# Surrogate-model predictions for materials that may not exist (not calculations)

Calculations on two-layer VOBr2 with ML-r²SCAN+rVV10 (remark: this method failed a lab check) yield a work of separation W_sep of 0.235 J m⁻².
With ML-r²SCAN+rVV10, we obtain for two-layer InPbSe3 (remark: this method failed a lab check) a work of separation W_sep of 0.342 J m⁻².
Calculations on two-layer Nb2S with ML-r²SCAN+rVV10 (remark: this method failed a lab check) yield a work of separation W_sep of 0.554 J m⁻².
With ML-r²SCAN+rVV10, we obtain for two-layer TaCo2Te2 (remark: this method failed a lab check) a work of separation W_sep of 0.378 J m⁻².